Estimates for ideal, clean interfaces

| Crystal | Theory | Remark | Interfacial work of separation [J m⁻²] |
|---|---|---|---|
| R-3m NaInS2(10-14) on Amm2 BaTiO3(010) | ML-r2SCAN+rVV10 | - | 0.7 |
| TaAs₂ (10-1)/Sc₂C (0001) | ML-r2SCAN+rVV10 | - | 2.9 |
| Pm-3m NbIr3(110) on Pnma YScO3(110) | ML-r2SCAN+rVV10 | this method failed a lab check: work of separation | 1.9 |
| Pd₄Se (001)/CoPt (001) | ML-r2SCAN+rVV10 | - | 3.9 |
| BaO₂ (001)/PbS (100) | ML-r2SCAN+rVV10 | - | 0.4 |
| SrHg (100)/IrP₃ (100) | ML-r2SCAN+rVV10 | this method failed a lab check: work of separation | 2.3 |
| V (100)/HgPo (110) | ML-r2SCAN+rVV10 | - | 3 |
| NbAu₂ (10-10)/TaN (10-11) (P-6m2) | ML-r2SCAN+rVV10 | - | 4.7 |
| ScNi₂ (100)/ThS₂ (011) | ML-r2SCAN+rVV10 | this method failed a lab check: work of separation | 2 |
| Pt (001)/LaPO₄ (001) stack | ML-r2SCAN+rVV10 | this method failed a lab check: a work of adhesion's change between two substrates | 0.9 |
| Fm-3m NaBr(110) on Ia-3 Mg3P2(110) | ML-r2SCAN+rVV10 | - | 0.8 |
| Ir (001)/Zr-terminated Zr₂SnC (0001) stack | ML-r2SCAN+rVV10 | this method has passed no lab check, and failed one on pairs that react | 6 |
| CdF₂ (110)/K₂MgH₄ (001) | ML-r2SCAN+rVV10 | - | 0.8 |
| SrNiF₆ (10-10)/YVO₄ (100) | ML-r2SCAN+rVV10 | - | 0.7 |
| Zr₅Te₄ (100)/SnSb₂Te₄ (0001) | ML-r2SCAN+rVV10 | this method failed a lab check: work of separation | 0.4 |
| Pnma PdSi(011) on Fm-3m LiF(100) | ML-r2SCAN+rVV10 | this method failed a lab check: work of separation | 0.4 |